Surrogate-model predictions for materials that may not exist (not first-principles results):

1. orthorhombic Ag3AlZn2 (space group Cmmm, no. 65): ML-r2SCAN bulk modulus 107 GPa
2. amorphous Ge20Se61S19 (at.%): ML-r2SCAN with HSE06's shift (remark: a learned potential made the glass; this method failed a lab check) predicted optical band gap (Tauc) 1.87 eV
3. Li impurity in Al at T = 750 K: ML-r2SCAN segregation free energy at grain boundaries (ΔF_seg) -0.21 eV
4. zircon-type gadolinium vanadate, chlorine dopant on an oxygen site: ML-r2SCAN with HSE06 band edges (remark: further charges may be stable) (1+/0) thermodynamic transition level above the valence band edge 3.17 eV
5. orthorhombic O36PtSr35 (space group Amm2, no. 38): ML-r2SCAN0 ΔEf -2.85 eV/atom
6. tetragonal Ir6Os3Si5Ta3 (space group I4_1/acd, no. 142): ML-r2SCAN ΔEf -0.65 eV/atom
7. LaZnSbO (space group P4/nmm): ML-r2SCAN hole effective mass mh* 0.34 m₀
8. La-terminated X1 oxyorthosilicate-structured La2SiO5(010) covered by Pb(001): ML-r2SCAN+rVV10 with HSE06 band edges electron Schottky barrier 2.48 eV
9. CdTl2O (space group R3m): ML-HSE06 predicted band gap 0.00 eV
10. amorphous Sb32Se65S3 (at.%): ML-r2SCAN+rVV10 (remark: a learned potential made the glass) Young's modulus E 19.7 GPa
11. monoclinic K3SnTe3 (space group P2_1/c, no. 14), promethium dopant on a potassium site: ML-r2SCAN+rVV10 with HSE06 band edges (remark: further charges may be stable; 4f levels left out) (0/1−) thermodynamic transition level above the valence band edge 1.76 eV
12. Mo3Lu/a-Al2O3 gate stack: ML-r2SCAN (remark: a learned potential made the glass; this method failed a lab check) metal gate effective work function 3.57 eV
13. amorphous SiO2/HfO2 with an oxide layer of 50% La and 50% Sc: ML-r2SCAN (remark: a learned potential made the glass; this method failed a lab check; the HfO2 is largely crystalline) shift in threshold voltage -0.418 V
14. Mn3NiSb4 (space group P2/m): ML-r2SCAN predicted band gap 0.00 eV
15. monoclinic CaF5Pt (space group C2/c, no. 15): ML-r2SCAN elastic shear modulus 21.8 GPa
16. monoclinic CaCu5K5O6 (space group C2/m, no. 12): ML-r2SCAN+U bulk modulus 40.2 GPa
17. trigonal As2SrZn2 (space group P-3m1, no. 164): ML-HSE06 with spin-orbit coupling where it matters, averaged at 300 K, over all directions ⟨mh*⟩ (HSE06) 0.33 m₀
18. tetragonal FeMn6Rh (space group P4/mmm, no. 123), (421) surface: ML-r2SCAN workfunction 4.22 eV
19. interface of In0.3125Ga0.6875As0.75Sb0.25 with In0.25Al0.3125Ga0.4375Sb, strained to InP (001): ML-HSE06 + spin-orbit coupling (remark: this method failed a lab check) VBO (In0.3125Ga0.6875As0.75Sb0.25 − In0.25Al0.3125Ga0.4375Sb) -0.53 eV
20. tetragonal In2Sb4SnZn (space group I-42m, no. 121): ML-r2SCAN bulk modulus 45.4 GPa
21. monoclinic Au3Li7 (space group C2/m, no. 12): ML-r2SCAN elastic shear modulus 14.0 GPa
22. amorphous Fe69Y20Co11 (at.%): ML-r2SCAN (remark: a learned potential made the glass) mass per unit volume 6.67 g/cm^3
23. CaZnI2Cl3 (space group P21): ML-r2SCAN+U electron band mass 5.5 m₀
24. BaB2 (space group I41/amd): ML-r2SCAN bulk modulus 54 GPa
25. monoclinic Ga3PSSe2 (space group P2/m, no. 10): ML-r2SCAN elastic shear modulus 23.8 GPa
26. tetragonal Ge10Rh4Sc5 (space group P4/mbm, no. 127), (001) surface: ML-r2SCAN workfunction 4.52 eV
27. amorphous Fe76Si17Ta7: ML-r2SCAN (remark: a learned potential made the glass) mass per unit volume 8.09 g/cm^3
28. AuZn on AlAs(001): ML-r2SCAN with HSE06 band edges (remark: this method failed a lab check) electron Schottky barrier 1.13 eV
29. tetragonal AlCoPt6 (space group P4/mmm, no. 123): ML-r2SCAN ΔEf -0.41 eV/atom
30. monoclinic GeMnPb5S12W2 (space group Pm, no. 6): ML-HSE06 predicted band gap 0.51 eV
31. 1L-SnSe2 in contact with IrO2(110): ML-r2SCAN+rVV10 with HSE06 band edges (remark: this method failed a lab check) electron Schottky barrier 0.49 eV
32. amorphous Si0.43Ba0.36B0.21O0.69N0.56: ML-r2SCAN (remark: a learned potential made the glass) static dielectric constant ε0 10.5